Calculated results with some random noise added

## diamond, carbon vacancy beside tin replacing a carbon atom
approximate HSE06 results
complex binding energy, Sn_C(0) + v_C(0) → Sn_C–v_C(0): 9.07 eV